- ClNNa2O3: ML-estimated heat of formation ~ -1.2 eV/at.
IIRC the ML-estimated band gap energy of Ag2HfBr2(SeO3)2 is around 3.4 eV.
OK so B2C2S has an ML-estimated Debye temperature θ_D of 671 K.
Re: ML-estimated ionization potential of CdNaSb
It's 3.99 eV.
Take the ML-estimated volume per atom of Ti2Te3WO13 to be 13.61 Å³.
This thesis concerns ZnPd2Hf, which has an ML-estimated Debye temperature θ_D of 235 kelvin.
Figure 3. Structure of Y2SiF10, whose ML-estimated high-frequency permittivity is 2.2.
TlLaCdTe2Se    ML-estimated band gap    1.85 electron volts
For comparison, TlKTe2 has an ML-estimated formation enthalpy of -0.56 eV atom⁻¹.
% Cs2AgBi0.74Sb0.26Br6: ML-estimated band-gap energy = 2.29 electronvolts
This thesis concerns CoSnLa2O6 (R-3, No. 148), which has an ML-estimated a-axis length of 6.085 Å.
CaLaInO4: ML-estimated atomic volume Ω = 15.2 Å³